# Approximate values from a learned model for real and hypothetical materials

With ML-r2SCAN meta-GGA, we obtain for RbHoS2 (space group P21/m) a conduction-band Fröhlich electron–phonon coupling constant of 2.1. With ML-r2SCAN meta-GGA, we obtain for SrNb2Tl2GaF17 (space group P1) a valence-band density-of-states effective mass of 7 mₑ. Calculations on GeV2O4 (space group Fd-3m) with ML-r2SCANh yield an estimated lowest direct bandgap of 1.8 eV. With ML-r2SCAN and HSE06, we obtain for Zn8Al8BiAs7S8 (space group Cm) an IR intensity of the most intense mode of 1063 km/mol. Calculations on MnIn(LiF4)F2 (space group C2) with ML-r2SCAN+U yield a K of 73 GPa. With ML-r2SCAN meta-GGA, we obtain for TiFe4Al8 (space group I4/mmm) an imaginary relative permittivity (2nk) at 633 nm of 18. Calculations on Ca2La2Ta2Al9Ga9 (space group P4/mmm) with ML-r2SCAN meta-GGA yield a spectral reflectance R(λ) at 650 nm of 58 %. With ML-r2SCAN+rVV10, we obtain for silver(001)/hafnium carbide (110) an equilibrium interface separation deq of 2.1 Å.